ErPt3 on Ge(001)
functional: ML-r²SCAN with HSE06 band edges
remark: this method failed a lab check; 4f levels left out
Schottky barrier to the conduction band: 0.6 eV

Lu5Si3/silicon(110) interface
functional: ML-r²SCAN with HSE06 band edges
remark: this method failed a lab check
Schottky barrier to the conduction band: 0.3 eV

Lu on GaN(0001)
functional: ML-r²SCAN with HSE06 band edges
remark: this method failed a lab check
Schottky barrier to the conduction band: 1.3 eV

Er5Ga3/c-BN(110) interface
functional: ML-r²SCAN with HSE06 band edges
remark: this method failed a lab check; 4f levels left out
Schottky barrier to the conduction band: 2.7 eV

Ta on 3C-SiC(001)
functional: ML-r²SCAN with HSE06 band edges
remark: this method failed a lab check
Schottky barrier to the conduction band: 0.3 eV

Sc3CoC4/AlGaN2(000-1) interface
functional: ML-r²SCAN with HSE06 band edges
remark: this method failed a lab check
Schottky barrier to the conduction band: 1.6 eV

TiNiGa/aluminum nitride (0001) interface
functional: ML-r²SCAN with HSE06 band edges
remark: this method failed a lab check
Schottky barrier to the conduction band: 2.7 eV

TiAl2 on GaAs(001)
functional: ML-r²SCAN with HSE06 band edges
remark: this method failed a lab check
Schottky barrier to the conduction band: 0.4 eV

nickel diarsenide/4H-SiC(000-1) interface
functional: ML-r²SCAN with HSE06 band edges
remark: this method failed a lab check
Schottky barrier to the conduction band: 1.4 eV

VCoSi/zinc telluride (001) interface
functional: ML-r²SCAN with HSE06 band edges
remark: this method failed a lab check
Schottky barrier to the conduction band: 1.5 eV

ScPt3 on CdS(000-1)
functional: ML-r²SCAN with HSE06 band edges
remark: this method failed a lab check
Schottky barrier to the conduction band: 0.3 eV

rhodium dioxide/gallium phosphide (110) interface
functional: ML-r²SCAN with HSE06 band edges
remark: this method failed a lab check
Schottky barrier to the conduction band: 1.3 eV